Estimated by a model fitted to DFT

{"compound": "AuI (001) grown on Te (10-10)", "method": "ML-estimated r2SCAN+rVV10", "work of separation per unit area [J/m²]": 0.2}
{"compound": "Fm-3m Cu(110) on I-42d CuBSe2(110)", "method": "ML-estimated r2SCAN+rVV10", "remark": "this method failed a lab check: work of separation", "work of separation per unit area [J/m²]": 1.3}
{"compound": "ZrSi2 (021) grown on Bi2O3 (10-1)", "method": "ML-estimated r2SCAN+rVV10", "remark": "this method failed a lab check: work of separation", "work of separation per unit area [J/m²]": 0.8}
{"compound": "Sc2S3 (001) grown on CaF2 (110)", "method": "ML-estimated r2SCAN+rVV10", "work of separation per unit area [J/m²]": 0.9}
{"compound": "hexagonal Co (0001) grown on SmRh (111)", "method": "ML-estimated r2SCAN+rVV10", "work of separation per unit area [J/m²]": 3.3}
{"compound": "PtIn2 (111) grown on WC (10-11)", "method": "ML-estimated r2SCAN+rVV10", "work of separation per unit area [J/m²]": 2.7}
{"compound": "MoB (001) grown on Co2Al9 (001)", "method": "ML-estimated r2SCAN+rVV10", "work of separation per unit area [J/m²]": 4}
{"compound": "Zr9S2 (001) grown on Nb4N5 (001)", "method": "ML-estimated r2SCAN+rVV10", "work of separation per unit area [J/m²]": 3.5}
{"compound": "Na2HgO2 (001) grown on CaWO4 (001)", "method": "ML-estimated r2SCAN+rVV10", "work of separation per unit area [J/m²]": 0.4}
{"compound": "tetragonal YSi2 (103) grown on MgAg (100)", "method": "ML-estimated r2SCAN+rVV10", "work of separation per unit area [J/m²]": 1.7}
{"compound": "TaB (111) grown on fcc Co (111)", "method": "ML-estimated r2SCAN+rVV10", "work of separation per unit area [J/m²]": 4.6}
{"compound": "P63/mmc Dy(0001) on Imm2 Cu2SnTe3(101)", "method": "ML-estimated r2SCAN+rVV10", "work of separation per unit area [J/m²]": 2.1}
{"compound": "ZrS (001) grown on WN (10-10)", "method": "ML-estimated r2SCAN+rVV10", "work of separation per unit area [J/m²]": 1.7}
{"compound": "IrGe4 (10-10) grown on Ti3B4 (001)", "method": "ML-estimated r2SCAN+rVV10", "work of separation per unit area [J/m²]": 2.9}
{"compound": "P6/mmm NbB2(10-11) on Pnma HfSi(110)", "method": "ML-estimated r2SCAN+rVV10", "work of separation per unit area [J/m²]": 2.8}
{"compound": "Ni(111) on LaAlO3(10−10) (rhombohedral perovskite structure)", "method": "ML-estimated r2SCAN+rVV10", "remark": "this method failed a lab check: a work of adhesion's change between two substrates", "interface separation energy [J/m²]": 1.3}
{"compound": "hexagonal ZnS (10-10) [4H polytype] grown on SnS2 (0001)", "method": "ML-estimated r2SCAN+rVV10", "work of separation per unit area [J/m²]": 0.3}
{"compound": "LaCd (110) grown on HfH2 (101)", "method": "ML-estimated r2SCAN+rVV10", "work of separation per unit area [J/m²]": 1.7}
{"compound": "ZrSi2 (010) grown on Pt (100)", "method": "ML-estimated r2SCAN+rVV10", "work of separation per unit area [J/m²]": 5.5}
{"compound": "CsCuO (110) grown on CaPdF6 (01-12)", "method": "ML-estimated r2SCAN+rVV10", "work of separation per unit area [J/m²]": 1.1}
{"compound": "Co2MnAl (110) grown on YScO3 (100)", "method": "ML-estimated r2SCAN+rVV10", "remark": "this method failed a lab check: work of separation", "work of separation per unit area [J/m²]": 1.9}
{"compound": "Os (0001) deposited on TiAl-terminated Ti3AlC (111) (antiperovskite type)", "method": "ML-estimated r2SCAN+rVV10", "remark": "this method has passed no lab check, and failed one on pairs that react", "interface separation energy [J/m²]": 5.8}
{"compound": "Rh (111) grown on LaInO3 (110)", "method": "ML-estimated r2SCAN+rVV10", "remark": "this method failed a lab check: work of separation", "work of separation per unit area [J/m²]": 1.5}
{"compound": "WSi2 (110) grown on ZrW2 (100)", "method": "ML-estimated r2SCAN+rVV10", "work of separation per unit area [J/m²]": 4.6}
{"compound": "BeO2H2 (011) grown on RbNdSe2 (10-11)", "method": "ML-estimated r2SCAN+rVV10", "work of separation per unit area [J/m²]": 0.4}
{"compound": "TaRu (110) grown on NbGe2 (0001)", "method": "ML-estimated r2SCAN+rVV10", "work of separation per unit area [J/m²]": 4.1}
{"compound": "Ti2O (01-11) grown on TaSb2 (20-1)", "method": "ML-estimated r2SCAN+rVV10", "work of separation per unit area [J/m²]": 2.4}
{"compound": "Ir2Si (010) grown on Ta2C (0001)", "method": "ML-estimated r2SCAN+rVV10", "work of separation per unit area [J/m²]": 6.1}
{"compound": "HfTe5 (010) grown on SnSe (100) (Pnma)", "method": "ML-estimated r2SCAN+rVV10", "remark": "this method failed a lab check: work of separation", "work of separation per unit area [J/m²]": 0.3}
{"compound": "YPt3 (110) grown on Cs2TeCl6 (110)", "method": "ML-estimated r2SCAN+rVV10", "remark": "this method failed a lab check: work of separation", "work of separation per unit area [J/m²]": 1.3}
{"compound": "Ti5Si3 (0001) grown on Ho (10-11)", "method": "ML-estimated r2SCAN+rVV10", "work of separation per unit area [J/m²]": 3}
{"compound": "IrO2 (110) grown on MoSi2 (001)", "method": "ML-estimated r2SCAN+rVV10", "work of separation per unit area [J/m²]": 4}